Surrogate-model predictions

HfO2 (Pca21), Li interstitial in the first coordination shell of the Sc-on-Hf substitution; ML-estimated HSE06 (remark: shallow levels aren't counted); (0/-2) level measured from the valence band maximum 5.71 eV
corundum (Al2O3), nearest-neighbor pair of an extra, interstitial O atom and F replacing an O atom; surrogate HSE06; energy lowering upon pairing, F_O(+1) + O_i(-2) → F_O–O_i(-1) 2.13 eV
monoclinic ZrO2 (P21/c), nearest-neighbor pair of In in place of one Zr atom and Al replacing a Zr atom; surrogate HSE06; binding energy of the complex formed via Al_Zr(0) + In_Zr(0) → Al_Zr–In_Zr(0) 1.53 eV
beta-Ga2O3 (C2/m), W occupying one Ga site and an extra Ga atom between lattice sites side by side; ML-estimated HSE06; fixed-charge binding energy for W_Ga(0) + Ga_i(+1) + 2 e⁻ → W_Ga–Ga_i(-1) 1.12 eV
SiC (P63mc), vacancy-mediated Mo diffusion, 4H, on C's site, paired with a vacancy of C, charge 0; ML-HSE06; migration barrier 4.9 eV